ML-r²SCAN predicts that CrNb2PdTe3 in P-1 has an incompressibility of 62 GPa. ML-r²SCAN predicts that Ti16FeSi21Ag14Rh7 in R3m has a Drude plasma energy ħΩ_p of 1.65 eV. ML-r²SCAN gives amorphous Si19Ge10Se56S15 (remark: a learned potential made the glass) a total dielectric constant (electronic + ionic) of 6.02. ML-r²SCAN+rVV10 gives amorphous C0.48B0.28Si0.24 (2.609 g/cc) (remark: a learned potential made the glass) a Young's modulus (Y) of 291 GPa. ML-r²SCAN predicts that a neutral vacancy on the O sublattice in Ca6WO8 in Fm-3m (O-rich) has an energy of formation of 6.39 eV. ML-r²SCAN+rVV10 predicts that Yb5Ge3 in P63/mcm has a Drude plasma energy ħΩ_p of 1.11 eV. ML-r²SCAN with HSE06 band edges gives N on O's site in Ba2Mo2WO8 in P212121 (remark: further charges may be stable) a (−/0) charge transition level above the VBM of 0.78 eV. ML-r²SCAN with HSE06 band edges predicts that In on Ca's site in Ca2ThSi8O20 in I422 (remark: further charges may be stable) has a (0/+) charge transition level above the VBM of 4.36 eV. ML-r²SCAN gives a (11-3)-oriented surface of Pd4AuIn in C2/m a surface energy per unit area of 1.27 J/m^2. ML-r²SCAN+rVV10 gives Sr2AcEu2CCl5 in R3m a shear modulus of 20.1 GPa. ML-r²SCAN with HSE06 band edges predicts that a Sc5Si3/InAlAs2(110) Schottky contact (remark: this method failed a lab check) has an electron Schottky barrier of 0.32 eV. ML-r²SCAN, from the Fermi surface gives Sr3Te4Pd5Au9 in P3m1 a ⟨ħω_p⟩ of 2.85 eV. ML-r²SCAN gives C26H34O8 in P1 an ε(0) of 3.70. ML-HSE predicts that a F-for-S substitution in HfTeS in P3m1 (remark: further charges may be stable) has a (0/+) charge transition level above the VBM of 0.62 eV. ML-RPBE gives a (10-13)-oriented surface of YCo8SiAg28 in P3m1 a COOH adsorption energy (RPBE) of -0.75 eV. ML-r²SCAN+U gives the (10-10) surface of RbNiBr3 in P63/mmc (from the bulk band edges) an E_vac − E_VBM of 5.89 eV. ML-r²SCAN predicts that La9C56 in C2/m has an estimated band gap Eg of 0.00 eV. ML-HSE06+SOC predicts that the In0.0625Al0.8125Ga0.125As0.3125Sb0.6875/ZnCdSe (Zn fraction 0.625) heterojunction grown on Hg0.3125Mg0.6875Se(001) (remark: this method failed a lab check) has a band offset CBM(Zn0.625Cd0.375Se) − CBM(In0.0625Al0.8125Ga0.125As0.3125Sb0.6875) of -0.84 eV. ML-r²SCAN+rVV10 gives amorphous Sb24Nb4Se72 (remark: a learned potential made the glass) a mass density of 4.93 g/cc. ML-r²SCAN+rVV10 gives VTe2/α-In2Se3 monolayer (tetrahedral In down) a work of separation without relaxation of 0.24 J/m^2. ML-r²SCAN gives Y5Zr15In16Ir8 in I4/mmm an estimated band gap Eg of 0.00 eV. ML-r²SCAN+rVV10 predicts that HfSiS/PdS2 monolayer has a work of separation without relaxation of 0.29 J/m^2. ML-r²SCAN predicts that a dilute Mn solute in Ru in P63/mmc has a heat of solution with respect to the pure elemental solute of 0.14 eV. ML-r²SCAN+rVV10, quasi-harmonic to first order predicts that Sc4Si3 in R-3m has an average linear CTE at 300 K (r2SCAN) of 9.7 10⁻⁶/K.